cubic CuMnNi2 (Fm-3m)
functional: ML-DFT-r2SCAN
Re(ε) at 633 nm: -4.2

ScMgIr4 (F-43m)
functional: ML-DFT-r2SCAN
Re(ε) at 633 nm: -7.4